formula	space group	method	result
Y2Sr3P4(2-1-16) surface	#146	ML-r²SCAN	surface energy γ 0.81 J/m^2
strontium dihydride (SrH2)	#136	ML-HSE	formation energy from the elements -0.49 eV per atom